{"formula": "Ba6V2SeN", "sg": "Fm-3m", "xc": "ML-r2SCAN+rVV10", "ħω of the lowest plasmon [eV]": 7.2}
{"formula": "Sr2Zn3Ni3Ge2 (strontium zinc nickel germanide)", "sg": "P-3m1, no. 164", "xc": "ML-r2SCAN", "ħω of the lowest plasmon [eV]": 12.7}
{"formula": "MoSrNi2Sb2", "sg": "I-42d", "xc": "ML-r2SCAN", "ħω of the lowest plasmon [eV]": 15.0}
{"formula": "ZnCuPdSrAs", "sg": "Cmcm, no. 63", "xc": "ML-r2SCAN", "ħω of the lowest plasmon [eV]": 12.6}
{"formula": "ScTi3N3", "sg": "R-3m", "xc": "ML-r2SCAN", "ħω of the lowest plasmon [eV]": 13.5}
{"formula": "TiFeCuSi (titanium iron copper silicide)", "sg": "F-43m, no. 216", "xc": "ML-r2SCAN", "ħω of the lowest plasmon [eV]": 18.6}
{"formula": "AgTaAl14 intermetallic", "sg": "Amm2, no. 38", "xc": "ML-r2SCAN", "ħω of the lowest plasmon [eV]": 16.2}
{"formula": "Y5MgAg4 intermetallic", "sg": "P4/mmm, no. 123", "xc": "ML-r2SCAN", "ħω of the lowest plasmon [eV]": 11.2}
{"formula": "Co2PSi", "sg": "F-43m, no. 216", "xc": "ML-r2SCAN", "ħω of the lowest plasmon [eV]": 22.8}
{"formula": "LaAgZnIn", "sg": "F-43m", "xc": "ML-r2SCAN", "ħω of the lowest plasmon [eV]": 11.8}
{"formula": "Cu3Ag2S8 (copper silver sulfide)", "sg": "P2/m, no. 10", "xc": "ML-r2SCAN", "ħω of the lowest plasmon [eV]": 17.8}
{"formula": "Mo8Co3CrMn3Ta6", "sg": "Fm-3m, no. 225", "xc": "ML-r2SCAN", "ħω of the lowest plasmon [eV]": 15.3}